# Estimates from a network trained on simulations (not simulated directly)

ML-r²SCAN run on Sc3TcC4 [Immm] finished: heat of formation = -0.5 eV/atom
ML-r²SCAN run on YCu5/CdSe(0001) Schottky contact finished: areal energy density of the interface = -0.6 J/m2
ML-r²SCAN+D3 run on a-As3Sb8Te54O35 (at.%) (remark: a learned potential made the glass) finished: formation energy per atom = -0.4 eV/atom
ML-r²SCAN+U and HSE06 run on SrSm3Fe3TiO12 [R3] finished: low-frequency dielectric constant = 39
an ML model of the study of a defect (r²SCAN, against HSE06's band edges, with one trapped carrier's self-interaction removed) run on yttrium disilicate [Fd-3m], Al on the Si site (remark: further charges may be stable) finished: ΔE_f of the defect at midgap under optimal growth conditions for its formation = -1.1 eV
ML-r²SCAN run on Hf3Ge2/AlGaN2(0001) Schottky contact finished: areal energy density of the interface = 0.4 J/m2
ML-r²SCAN with HSE06 band edges run on La3AlN4 [P-43m], N-on-La antisite defect (remark: further charges may be stable) finished: (-1/0) acceptor level above the valence band = 1.4 eV
ML-r²SCAN run on Mg2Ag3Hg4F12 [Pmmn] finished: modulus of rigidity = 20 GPa
ML-r²SCAN+rVV10 run on Bi9Si [Cm] finished: bulk modulus K = 32 GPa
ML-r²SCAN run on Ca3Ge4P2Rh6 [C2/m] finished: estimated VBM–CBM gap = 0.0 eV
ML-HSE run on Al4BiSb3 [I-42m], Bi vacancy (remark: further charges may be stable) finished: (-1/0) acceptor level above the valence band = 0.7 eV
ML-r²SCAN run on Sr2HoCu2GaO7 [Ima2], (110) surface finished: γ_surf = 1.2 J/m2
ML-r²SCAN+rVV10 run on C25H34O3 [P1], (20-1) surface finished: γ_surf = 0.1 J/m2
an ML model of the study of adsorption in HSE06+D4 (starting from r²SCAN's structures) run on Pt2CuGa [P4/mmm], (111) surface finished: hydrogen adsorption energy E_ads at the HSE06-D4 level = -0.8 eV
ML-r²SCAN with HSE06's shift run on a-In45Si9Te46 (at.%) (remark: a learned potential made the glass; this method failed a lab check) finished: estimated Tauc gap energy E_T = 0.5 eV
ML-r²SCAN run on crystalline Mo3AlC4 on amorphous HfO2 with 2 O/nm² between them (remark: a learned potential made the glass; this method failed a lab check) finished: eWF = 4.0 eV
ML-r²SCAN with HSE06 band edges run on YCu5 on InGaAs2(110) (remark: this method failed a lab check) finished: electron injection barrier = -0.2 eV
an ML model of a dielectric-dependent hybrid with spin–orbit coupling run on LaSc0.75Y0.25O3/Ba0.5Pb0.5SnO3 on KTa0.25Sb0.75O3(001) (remark: this method failed a lab check) finished: conduction band offset of Ba0.5Pb0.5SnO3 with respect to LaSc0.75Y0.25O3 = -3.1 eV
ML-HSE06 with spin–orbit coupling run on In0.625Ga0.375As/MgS on GaSb(001) (remark: this method failed a lab check) finished: valence band offset of In0.625Ga0.375As with respect to MgS = 2.1 eV
ML-r²SCAN run on Ta3Cu2O [R3m] finished: heat of formation = -0.6 eV/atom
ML-r²SCAN run on silver [I4/mmm], dilute Cu impurity finished: enthalpy of solution from the pure element = 0.4 eV
ML-r²SCAN+rVV10 run on a-Y34Ag13Te53 (at.%) (remark: a learned potential made the glass) finished: Young's modulus of elasticity = 41 GPa
ML-r²SCAN with HSE06 band edges run on Mg2GeSiP4 [I-4], Cr on the Mg site, growth conditions giving the lowest defect formation energy (remark: further charges may be stable) finished: formation energy for E_F in the middle of the band gap = 1.2 eV
ML-r²SCAN+rVV10 run on tetragonal KInTe2(211) with an orthorhombic Sc2Se3(001) overlayer (remark: this method failed a lab check) finished: ideal work of separation = 0.5 J/m2
ML-r²SCAN run on ScPtAl [P6_3/mmc], one aluminum and one platinum atom with their lattice sites swapped, charge: 0 finished: swap energy ΔE_swap for two nearby atoms = 1.4 eV
ML-r²SCAN run on Ca3Lu2BiAsO9 [C2/c] finished: bulk modulus K = 107 GPa
ML-r²SCAN run on Ca2YCu6Si4Pt [Pmma] finished: plasma frequency = 4.0 eV
ML-r²SCAN+U run on Mn2(PO4)Cl [Pna2_1] finished: bulk modulus K = 78 GPa
ML-r²SCAN+rVV10 run on Ta(110)/PbO(001) interface (remark: this method failed a lab check) finished: ideal work of separation = 1.0 J/m2
ML-r²SCAN run on Er2CdS4 [Pnma] finished: ion-clamped dielectric constant (r²SCAN) = 5.6
ML-r²SCAN run on largely disordered ZnZr on amorphous HfSiO4 (remark: a learned potential made the glass) finished: work of adhesion W_ad for rigid separation = 2.5 J/m2
ML-r²SCAN run on VNi2/InP(100) Schottky contact finished: areal energy density of the interface = 0.3 J/m2